A fitted model's guesses for possibly hypothetical materials (not first-principles results):

Task: estimate the ML-HSE06 hybrid DFT result for ThScZrP2ON in R3m.
Answer: sub-gap reflectivity R 0.272

Q: What does ML-HSE06 hybrid DFT give for Ta2TlGaP2Ir2S16 in C2?
A: The sub-gap reflectivity R is 0.174.

Task: estimate the ML-r2SCAN meta-GGA result for Ca4SrSn5O15 in P4/mmm.
Answer: sub-gap reflectivity R 0.105

Task: estimate the ML-r2SCAN meta-GGA result for Sc2H3As3O9 in Pnma.
Answer: sub-gap reflectivity R 0.078

Task: estimate the ML-r2SCAN and r2SCAN+rVV10 result for Rb2PtS2 in Immm.
Answer: sub-gap reflectivity R 0.148

Task: estimate the ML-r2SCAN and r2SCAN+rVV10 result for LaMg3P3 in R-3.
Answer: sub-gap reflectivity R 0.231

Task: estimate the ML-r2SCAN+U and HSE06 result for Co2GaF7 in P21212.
Answer: sub-gap reflectivity R 0.0418

Q: What does ML-r2SCAN meta-GGA give for YTaTeO7 in P1?
A: The sub-gap reflectivity R is 0.114.